Estimated by a model fitted to DFT

- wurtzite GaN, Y_Ga-Ga_i pair: ML-predicted HSE06 complex binding energy, Y_Ga(0) + Ga_i(+1) → Y_Ga–Ga_i(+1) 0.36 eV
- monoclinic HfO2, complex of La substituting for Hf and F on the O sublattice at nearest-neighbour separation: estimated HSE06 binding energy for F_O(-1) + La_Hf(-1) → F_O–La_Hf(-2) 0.54 eV
- θ-Al2O3, nearest-neighbor pair of interstitial hydrogen and substitutional sulfur on the oxygen sublattice: ML-predicted HSE06 binding energy (positive if they attract) (between neutral defects) 0.13 eV
- silicon, Sn on Si's site next to interstitial Fe: ML-predicted HSE06 binding energy for all-neutral constituents -0.01 eV